These calculated values have been blurred a little, so none is exact.

Question: For F as an interstitial at the interface of Si0.75Ge0.25 on Si(110) (1.19×10¹⁴ per cm²) (remark: the alloy is an ordered stand-in), what is the energy relative to the main interface site (as an interstitial, in the interface) in approximate r²SCAN? Answer: 0.06 eV.
Approximate r²SCAN | an oxygen-on-carbon substitution adjacent to a nitrogen-on-carbon substitution (OC–NC) in 4H-silicon carbide | transition level above valence band (+2/+1) | about 1.45 eV
In the approximate r²SCAN description of Ni3Nb/a-HfSiO4 (remark: a learned potential made the glass), the unrelaxed work of separation is 1.31 J/m².
Note that the approximate HSE06 metastable transition level below conduction band (0/-1) for interstitial hydrogen adjacent to an yttrium-on-lanthanum substitution (H_{i}–Y_{La}) in A-type lanthanum oxide is 3.62 eV.
Note on interstitial hydrogen adjacent to a silicon-on-gallium substitution (H_{i}–Si_{Ga}) in CuAu-I ordered In0.5Ga0.5As (compositionally ordered alloy): binding energy (positive if they attract) (Fermi level at the conduction band's bottom) with approximate HSE06 is about 0.96 eV.
For a system consisting of the AlP0.8125As0.1875/Al0.5625In0.4375As interface grown on Al0.0625Ga0.9375As(001), the approximate HSE06 + spin-orbit coupling electron barrier from the first layer into the second is 0.56 eV.
The electron barrier obtained with approximate r2SCAN with HSE06 band edges for tantalum monoboride/silicon(110) (remark: this method failed its lab check) is 0.64 eV.
For the binding energy (positive if they attract) (between neutral defects) of C on As's site next to C on As's site in zinc-blende AlAs (F-43m), approximate HSE06 yields about -0.5 eV.
Modelling Cl as an interstitial at the interface of Si0.5Ge0.5 on Si(111) (1.95×10¹⁴ per cm²) (remark: the alloy is an ordered stand-in) with approximate r²SCAN, one finds that the energy relative to the main interface site (as an interstitial, in the interior of Si0.5Ge0.5) is 0.0 eV.
Evaluating the shift of the electron barrier for In substituting for Si in plane 4 (site 4, 4 Si neighbors) at the a-Ti0.50Si0.50/Si interface, sample 3 with approximate r2SCAN (VASP, relaxed, spin orbit: False) gives 0.64 eV.
Within the approximate r²SCAN approximation, the upper bound on the migration barrier (in all three dimensions) for carbon diffusing interstitially in tetragonal tin monoxide (q=-2) (remark: In r2SCAN a form with the displaced host atom further from the guest, or the host further rearranged, lies up to 0.8 eV below the lowest compact form) takes the value about 2.11 eV.
The metastable transition level above valence band (+2/+1) for interstitial hydrogen adjacent to an oxygen vacancy (H_{i}–V_{O}) in α-alumina (remark: the atom fills the vacancy), according to approximate HSE06, is 0.18 eV.
[approximate r2SCAN+rVV10 with HSE06 band edges] The conduction offset (film less substrate) for I4/mmm Li2CN2(101) on P-1 HfZrO4(101) [baddeleyite (-101)] is 0.27 eV.
If approximate r²SCAN is used for migration of the Ca_{La}–V_{La} pair in hexagonal lanthanum oxide (q=-4) (remark: The guest and the vacancy have formal charges of one sign, so they may repel, and be kept together only by the definition), the resulting top of the highest hop in which the guest moves is 1.21 eV.
The transition level above valence band (+3/+1) obtained with approximate r²SCAN for interstitial hydrogen adjacent to a selenium vacancy (H_{i}–V_{Se}) in zinc selenide (remark: at or just beyond a band edge in HSE06) is about 0.06 eV.
In the approximate r²SCAN description of an oxygen interstitial adjacent to a niobium-on-zirconium substitution (O_{i}–Nb_{Zr}) in baddeleyite (zirconia), the binding energy (positive if they attract) (Nb_Zr(0) + O_i(-2) → Nb_Zr–O_i(-2)) is about -0.2 eV.
Question: For Br migration by the interstitial mechanism in Ga2O3 (C2/m, β-phase, charge +1), what is the migration barrier (along [0 1 0]) in approximate r²SCAN? Answer: 0.2 eV.
